Formula & Theory & Remark & Mass density [g/cm^3] \\
\hline
amorphous silicon germanium tungsten oxide (Ge/(Si+Ge+W) = 0.36, W/(Si+Ge+W) = 0.11) & ML-r²SCAN+rVV10 & a learned potential made the glass & 3.21 \\
amorphous Sr-Zr-Ti alloy (22 at.% Zr and 16 at.% Ti, balance Sr) & ML-r²SCAN & a learned potential made the glass & 3.44 \\
amorphous P34Ge29Hf29La8 oxide & ML-r²SCAN+rVV10 & a learned potential made the glass & 4.88 \\
a-Ga-Se-Tl-Te (17 at.% Se, 11 at.% Tl and 9 at.% Te, balance Ga) & ML-r²SCAN+rVV10 & a learned potential made the glass & 5.79 \\
a-Sb-Se-Te (36 at.% Se and 20 at.% Te, balance Sb) & ML-r²SCAN+rVV10 & a learned potential made the glass & 5.52 \\
a-Te-Ge-Ag-Sb (23 at.% Ge, 12 at.% Ag and 5 at.% Sb, balance Te) & ML-r²SCAN+rVV10 & a learned potential made the glass & 6.01 \\
amorphous Mo64Si36 & ML-r²SCAN & a learned potential made the glass & 8.04 \\
amorphous tantalum aluminum oxide (Al/(Ta+Al) = 0.37) & ML-r²SCAN+rVV10 & a learned potential made the glass & 6.37 \\
amorphous tungsten tin oxide (Sn/(W+Sn) = 0.44) & ML-r²SCAN+rVV10 & a learned potential made the glass & 6.02 \\
amorphous silicon calcium germanium oxide (Ca/(Si+Ca+Ge) = 0.23, Ge/(Si+Ca+Ge) = 0.16) & ML-r²SCAN+rVV10 & a learned potential made the glass & 2.80 \\
amorphous Si65Zr25Li10 oxide & ML-r²SCAN+rVV10 & a learned potential made the glass & 2.99 \\
amorphous Ti52Sr28Hf20 oxide & ML-r²SCAN+rVV10 & a learned potential made the glass & 5.17 \\
amorphous Co71Y23Ni6 & ML-r²SCAN & a learned potential made the glass & 7.21 \\
amorphous tin niobium indium oxide (Nb/(Sn+Nb+In) = 0.16, In/(Sn+Nb+In) = 0.16) & ML-r²SCAN+rVV10 & a learned potential made the glass & 6.31 \\
a-ZrHfMgON (16.7 at.% Zr, 14.4 at.% Hf, 7.8 at.% Mg, 43.4 at.% O and 17.7 at.% N) & ML-r²SCAN+rVV10 & a learned potential made the glass & 6.89 \\
amorphous germanium gallium silicon oxide (Ga/(Ge+Ga+Si) = 0.27, Si/(Ge+Ga+Si) = 0.21) & ML-r²SCAN+rVV10 & a learned potential made the glass & 3.65 \\
amorphous Hf67Fe33 oxide & ML-r²SCAN+rVV10 & a learned potential made the glass & 8.41 \\
amorphous Ge43S39Te18 & ML-r²SCAN+rVV10 & a learned potential made the glass & 4.06 \\
amorphous Fe-P-B-Cu alloy (21 at.% P, 12 at.% B and 9 at.% Cu, balance Fe) & ML-r²SCAN & a learned potential made the glass & 6.86 \\
amorphous Fe-B-Si alloy (12 at.% B and 3 at.% Si, balance Fe) & ML-r²SCAN & a learned potential made the glass & 7.38 \\
amorphous Zn39Al30In18Sn13 oxide & ML-r²SCAN+rVV10 & a learned potential made the glass & 5.31 \\
amorphous Zr61P25B14 & ML-r²SCAN & a learned potential made the glass & 5.89 \\
a-Te-As (8 at.% As, balance Te) & ML-r²SCAN+rVV10 & a learned potential made the glass & 5.70 \\
amorphous Sr-Al alloy (45 at.% Al, balance Sr) & ML-r²SCAN & a learned potential made the glass & 3.00 \\